A fitted model's guesses for possibly hypothetical materials (not first-principles results)

At the ML-r2SCAN meta-GGA level, As1 Ir1 Sr1 (P213) shows an intrinsic resistivity at 300 K of 44.8 μΩ-cm.
At the ML-DFT (PBEsol) level, Fe1 Ge1 Pd10 (R-3m) shows an intrinsic resistivity at 300 K of 18.4 μΩ-cm.
According to ML-r2SCAN meta-GGA, C5 Hf5 Ti1 (R3m) has an intrinsic resistivity at 300 K of 26.0 μΩ-cm.
According to ML-r2SCAN meta-GGA, Ga3 Mg1 Sc3 (Cmcm) has an intrinsic resistivity at 300 K of 65 μΩ-cm.
At the ML-r2SCAN meta-GGA level, HfSc7Si16Ru12 (P4/mmm) shows an intrinsic resistivity at 300 K of 41.2 μΩ-cm.
According to ML-r2SCAN meta-GGA, Ag1 Al16 Cu1 In3 Ni3 (Amm2) has an intrinsic resistivity at 300 K of 13.9 μΩ-cm.
According to ML-r2SCAN meta-GGA, Cu1 N1 Pd1 Sr2 (Fddd) has an intrinsic resistivity at 300 K of 29.9 μΩ-cm.
At the ML-r2SCAN meta-GGA level, As11 B12 Ni13 Si3 (P-1) shows an intrinsic resistivity at 300 K of 41.3 μΩ-cm.
According to ML-PBEsol + spin-orbit coupling, Hf1 P2 Ti1 (P-6m2) has an intrinsic resistivity at 300 K of 28.0 μΩ-cm.
At the ML-r2SCAN meta-GGA level, Ga1 Pd1 (Pnma) shows an intrinsic resistivity at 300 K of 11.2 μΩ-cm.
According to ML-r2SCAN meta-GGA, Ca7 Co2 Fe7 Ge10 (P4/nmm) has an intrinsic resistivity at 300 K of 86 μΩ-cm.
At the ML-r2SCAN meta-GGA level, Ca1 Mn1 (Pm-3m) shows an intrinsic resistivity at 300 K of 27.8 μΩ-cm.